Machine-learning estimates, not calculations

cubic Mo3Ga (110) on top of cubic TaIr3 (100) by estimated r2SCAN+rVV10 => work of separation 5.59 J/m²
antifluorite Rh2P (111) on top of cubic LaPb3 (100) by estimated r2SCAN+rVV10 => work of separation 2.43 J/m²